a film of cubic iridium(100) on rhombohedral aluminum fluoride (01-12) was studied in ML-r²SCAN+rVV10 (remark: this method failed a lab check), where its ideal work of separation equals 0.42 J m-2.